Estimated by a model fitted to DFT

- monoclinic hafnium oxide, interstitial Co atom next to a missing O atom: ML-hybrid DFT (HSE06) (remark: shallow levels aren't counted) transition level above valence band (-2/-3) 5.63 eV
- 4H-silicon carbide, P replacing Si next to Bi replacing C: ML-estimated hybrid DFT (HSE06) binding energy (positive if they attract) (Bi_C(+1) + P_Si(+1) → Bi_C–P_Si(+2)) -0.12 eV